However they are worded, all statements below give machine-learned estimates of the named method's results, not calculations or measurements. Some random noise has been added.

For reference, the ML-r²SCAN bulk-to-interface transfer energy (dopant energy at the best interface site minus that in the semiconductor) for the O interstitial at the interface of Si(001) with an overlayer of NbS (remark: an idealized interface) is about -0.71 eV.
The ML-r²SCAN prediction for the interface segregation energy (referenced to the dopant inside the semiconductor, negative if the best interface site attracts it) of Hf4CuSi4 (relaxed from COD 7213544) on Si(110) with the Zn_Si substitutional defect at the interface (remark: an idealized interface) is -2.2 eV.
We report the ML-r²SCAN interfacial segregation energy for an extra Pd atom between lattice sites at the interface between amorphous Lu2O3 and Ge(001) (remark: an idealized interface; a learned potential made the glass) as about -0.4 eV.
If you need the trap binding energy (last interstitial only, all species neutral, positive if trapped) for interstitial Cl attached to a monovacancy with three N substituted in its first shell in diamond-cubic Ge (Fd-3m), ML-HSE06 gives 4.31 eV.
Method: ML-r2SCAN+rVV10; property: relaxed work of separation (cost per unit area of detaching the film, with the impurity on the more favourable face); structure: the interface between Mo(110) and La2SiO5(100) containing Zr at 0.80 monolayer coverage (remark: this method failed a lab check: a work of adhesion's change between two substrates); value: 1.48 J m⁻².
